Machine-learning estimates, not calculations

When the fcc Ac(100)/hexagonal ScB$_{2}$(0001) interface is calculated with surrogate r2SCAN+rVV10, the work of separation is 3.8 J/m².
When the hexagonal Zr$_{3}$Al$_{3}$C$_{5}$(0001)/NaCl-type ThGe(100) interface is calculated with surrogate r2SCAN+rVV10, the work of separation is 2 J/m².
When the cubic Laves phase YNi$_{2}$(100)/tetragonal Ta$_{5}$Si$_{3}$(211) interface is calculated with surrogate r2SCAN+rVV10, the work of separation is 3.8 J/m².
We ran surrogate r2SCAN+rVV10 on the L10 NbIr(101)/tetragonal MgH$_{2}$(110) interface (remark: this method failed a lab check: work of separation) and found that its work of separation is 2.3 J/m².
When I41/amd YVO4(100) on Fm-3m ZrO2(111) is calculated with surrogate r2SCAN+rVV10, the work of separation is 1.2 J/m².
We ran surrogate r2SCAN+rVV10 on the monoclinic BiS$_{2}$(10-1)/hexagonal SrAs(10-10) interface and found that its work of separation is 1.2 J/m².
We ran surrogate r2SCAN+rVV10 on the cubic YZn(100)/bcc Nb(100) interface and found that its work of separation is 3.3 J/m².
We ran surrogate r2SCAN+rVV10 on I4/mcm W5Si3(100) on R-3c AlF3(01-12) (remark: this method failed a lab check: work of separation) and found that its work of separation is 0.7 J/m².
When the bcc Nb(100)/cubic BP(110) interface is calculated with surrogate r2SCAN+rVV10 (remark: this method failed a lab check: work of separation), the work of separation is 3.3 J/m².
When the orthorhombic Sc$_{2}$Se$_{3}$(001)/cubic InAs(110) interface is calculated with surrogate r2SCAN+rVV10, the work of separation is 0.5 J/m².
When the FeB-type ZrGe(001)/rhombohedral Ba$_{2}$PCl(0001) interface is calculated with surrogate r2SCAN+rVV10 (remark: this method failed a lab check: work of separation), the work of separation is 0.7 J/m².
When the cubic Laves phase NdPt$_{2}$(110)/cubic ZnS(100) interface is calculated with surrogate r2SCAN+rVV10 (remark: this method failed a lab check: work of separation), the work of separation is 1.9 J/m².
We ran surrogate r2SCAN+rVV10 on the orthorhombic LiC(101)/orthorhombic SrSi$_{6}$N$_{8}$(010) interface and found that its work of separation is 0.9 J/m².
When the tetragonal TaO$_{2}$(101)/fcc Pt(111) interface is calculated with surrogate r2SCAN+rVV10, the work of separation is 4.2 J/m².
When the orthorhombic TiGe$_{2}$(010)/hexagonal VB$_{2}$(10-12) interface is calculated with surrogate r2SCAN+rVV10, the work of separation is 3 J/m².
We ran surrogate r2SCAN+rVV10 on the cubic MgPd(111)/tetragonal SrMoO$_{4}$(001) interface (remark: this method failed a lab check: work of separation) and found that its work of separation is 0.9 J/m².
We ran surrogate r2SCAN+rVV10 on the cubic Mo$_{3}$Ga(110)/monoclinic HfO$_{2}$(10-1) interface (remark: this method failed a lab check: work of separation) and found that its work of separation is 2.4 J/m².
When the tetragonal Pd$_{4}$S(001)/body-centered tetragonal In(110) interface is calculated with surrogate r2SCAN+rVV10, the work of separation is 3.2 J/m².
When the cubic Ir(111)/tetragonal MoSi$_{2}$(110) interface is calculated with surrogate r2SCAN+rVV10, the work of separation is 5.2 J/m².
When the CsCl-type YbIn(100)/monoclinic LaNbO$_{4}$(110) interface is calculated with surrogate r2SCAN+rVV10 (remark: this method failed a lab check: work of separation), the work of separation is 1.1 J/m².
We ran surrogate r2SCAN+rVV10 on Fm-3m Co(111) on P6222 TaGe2(0001) and found that its work of separation is 3.8 J/m².
We ran surrogate r2SCAN+rVV10 on the tetragonal LuVO$_{4}$(100)/trigonal La$_{2}$O$_{2}$S(0001) interface and found that its work of separation is 0.9 J/m².
We ran surrogate r2SCAN+rVV10 on the orthorhombic BaPd(111)/CsCl-type YbIn(100) interface and found that its work of separation is 1.8 J/m².
We ran surrogate r2SCAN+rVV10 on I41/amd ScVO4(100) on F-43m TbNiSb(110) and found that its work of separation is 1.6 J/m².
We ran surrogate r2SCAN+rVV10 on the α-Po(100)/orthorhombic SrCO$_{3}$(101) interface (remark: this method failed a lab check: work of separation) and found that its work of separation is 0.3 J/m².
We ran surrogate r2SCAN+rVV10 on the hexagonal Dy(0001)/hexagonal MoC(10-11) interface and found that its work of separation is 3.5 J/m².
When the orthorhombic Cu$_{3}$Sn(100)/trigonal CaMg$_{2}$Sb$_{2}$(0001) interface is calculated with surrogate r2SCAN+rVV10 (remark: this method failed a lab check: work of separation), the work of separation is 1 J/m².
We ran surrogate r2SCAN+rVV10 on the tetragonal CoGa$_{3}$(100)/tetragonal AlInAs$_{2}$(100) [zincblende (110)] interface (remark: this method failed a lab check: work of separation) and found that its work of separation is 1.4 J/m².
We ran surrogate r2SCAN+rVV10 on the orthorhombic BaH$_{2}$(001)/rhombohedral KNdTe$_{2}$(0001) interface and found that its work of separation is 0.4 J/m².
When the Ni(111)–TaSi$_{2}$(10−11) (C40 type) interface is calculated with surrogate r2SCAN+rVV10 (remark: this method has passed no lab check, and failed one on pairs that react), the work of separation is 4.2 J/m².
We ran surrogate r2SCAN+rVV10 on the cubic LaMg$_{2}$(100)/half-Heusler ZrCoBi(100) interface (remark: this method failed a lab check: work of separation) and found that its work of separation is 2.1 J/m².
When the hexagonal TiB$_{2}$(0001)/cubic GaAs(111)A interface is calculated with surrogate r2SCAN+rVV10 (remark: this method failed a lab check: work of separation), the work of separation is 3.4 J/m².